Surrogate-model predictions

4H-SiC, Nb on C's site next to Sc on Si's site by surrogate HSE06 => pair binding energy for a Fermi level at the valence band's top 1.56 eV
Hf0.5Zr0.5O2 in hafnia's polar orthorhombic form, with Hf and Zr in alternate (001) planes, P substituting for O as a nearest neighbour of Cu substituting for Zr by surrogate HSE06 => binding energy (positive if they attract) (Cu_Zr(-1) + P_O(+3) → Cu_Zr–P_O(+2)) 4.47 eV
rhombohedral LaAlO3, Sr on La's site next to Zr on Al's site by ML-estimated HSE06 => defect-pair binding energy for Sr_La(-1) + Zr_Al(+1) → Sr_La–Zr_Al(0) 0.2 eV
bixbyite In2O3, one Cu atom in an interstitial position next to C on the O sublattice by ML-estimated HSE06 => binding energy associated with C_O(+4) + Cu_i(+1) → C_O–Cu_i(+5) -1.1 eV
bulk 2H-WS2, In-on-W substitution immediately neighbouring Be occupying one W site by estimated HSE06 => binding energy (positive if they attract) (Be_W(-1) + In_W(-1) → Be_W–In_W(-2)) 0.39 eV
beta-Ga2O3 (space group C2/m), Ge on Ga's site next to interstitial Mn by ML-predicted HSE06 => binding energy (positive if they attract) (Fermi level at the conduction band's bottom) 0 eV
zinc-blende AlAs (space group F-43m), complex of barium at an aluminum site and a vacant arsenic site by ML-HSE06 => defect-pair binding energy for Ba_Al(-1) + v_As(+1) → Ba_Al–v_As(0) 2.16 eV
α-quartz SiO2 (space group P3221), nearest-neighbor pair of selenium in place of one oxygen atom and germanium substituting for silicon by ML-estimated HSE06 => pair binding energy for a Fermi level at the conduction band's bottom 1.68 eV
crystalline InGaZnO4, with Ga and Zn ordered in rows, nearest-neighbor pair of Li substituting for Zn and Ge substituting for Ga by ML-HSE06 => pair binding energy at total charge 0 0.43 eV
wurtzite ZnO, nearest-neighbor pair of an extra, interstitial H atom and Re replacing a Zn atom by ML-predicted HSE06 => charge-conserving binding energy for Re_Zn(+1) + H_i(+1) + 2 e⁻ → Re_Zn–H_i(0) -0.23 eV
zircon-type HfSiO4, Fe on Si's site next to W on Hf's site by ML-estimated HSE06 => binding energy (positive if they attract) (Fermi level at mid-gap) 0.87 eV
cubic Y2O3, complex of C replacing an Y atom and a Co_i interstitial by ML-predicted HSE06 => energy lowering upon pairing, C_Y(-3) + Co_i(0) → C_Y–Co_i(-3) 2.66 eV
wurtzite GaN, Ge on Ga's site next to Hf on Ga's site by surrogate HSE06 => complex binding energy for total charge 0 -0.43 eV
diamond-cubic Ge (space group Fd-3m), N substituting for Ge and Ti on the Ge sublattice on neighbouring sites by ML-estimated HSE06 => association energy for N_Ge(+1) + Ti_Ge(0) → N_Ge–Ti_Ge(+1) 0.77 eV
ZrSiO4 (space group I41/amd), nearest-neighbor pair of substitutional Sb on the Si sublattice and Mo in place of one Zr atom by ML-predicted HSE06 => binding energy of the neutral pair 0.65 eV
β-Si3N4 (space group P63/m), B_Si-Te_N pair by surrogate HSE06 => charge-conserving binding energy for B_Si(0) + Te_N(+2) → B_Si–Te_N(+2) 2.51 eV
α-Al2O3, Li_Al-Sn_Al pair by estimated HSE06 => binding energy (positive if they attract) (Li_Al(0) + Sn_Al(+1) → Li_Al–Sn_Al(+1)) 0.45 eV
rutile SnO2, Sc on Sn's site next to Te on O's site by ML-HSE06 => Fermi-level-dependent binding energy at the valence band's top 2.9 eV
monoclinic HfO2 (space group P21/c), As_O-F_i pair by ML-predicted HSE06 => binding energy for all-neutral constituents 2.78 eV
silicon, complex of a Co_Si substitution and interstitial lithium by ML-predicted HSE06 => binding energy for E_F pinned at the valence band's top 0.06 eV
diamond (C), interstitial vanadium next to interstitial vanadium by estimated DFT-HSE06 => binding energy of the complex (energy released on pairing) for vanadium_i^{-} + vanadium_i^{0} -> (vanadium_i-vanadium_i)^{-} 3.43 eV
zinc-blende ZnS (space group F-43m), B_Zn substitutional defect adjacent to a single Al atom replacing Zn by ML-HSE06 => stabilization energy of the pair in Al_Zn(+1) + B_Zn(+1) → Al_Zn–B_Zn(+2) -0.32 eV
zinc-blende CdTe (space group F-43m), complex of one B atom in place of a host Cd atom and an extra Cr atom between lattice sites at nearest-neighbour separation by ML-predicted HSE06 => pair binding energy (B_Cd(+1) + Cr_i(0) → B_Cd–Cr_i(+1)) 0.27 eV
zinc-blende GaAs, Ag-on-Ga substitution paired with the Li interstitial at nearest-neighbour distance by surrogate HSE06 => fixed-charge binding energy (q = -1) 0.85 eV
quartz-type GeO2, K at an interstitial site adjacent to Mg at a site normally held by Ge by estimated HSE06 => binding energy (positive if they attract) (between neutral defects) 4.53 eV
anatase TiO2 (space group I41/amd), Ga on O's site next to Re on Ti's site by ML-HSE06 => binding energy evaluated at the conduction band's bottom 0.87 eV
molybdenite (MoS2) (space group P63/mmc), nearest-neighbor pair of Te in place of one S atom and Nb at a Mo site by estimated HSE06 => neutral complex dissociation energy 0 eV
wurtzite BeO (space group P63mc), Zn replacing a Be atom beside B in place of one Be atom by ML-estimated HSE06 => defect-pair binding energy for B_Be(-4) + Zn_Be(0) → B_Be–Zn_Be(-4) 0.63 eV
zinc-blende ZnSe, first-neighbour pair formed by N occupying one Se site and a single Mg atom replacing Zn by ML-estimated HSE06 => binding energy of the -1 complex 0.4 eV
zinc-blende BAs, In at a B site paired with a Cl interstitial by estimated HSE06 => binding energy of the -1 complex 0.31 eV
monoclinic ZrO2 (space group P21/c), P occupying one O site directly beside the Li interstitial by ML-predicted HSE06 => fixed-charge binding energy for P_O(+5) + Li_i(+1) → P_O–Li_i(+6) -0.35 eV
zinc-blende GaP, Zr_Ga-Zr_Ga pair by ML-predicted HSE06 => defect-pair binding energy for Zr_Ga(-1) + Zr_Ga(0) → Zr_Ga–Zr_Ga(-1) 0.6 eV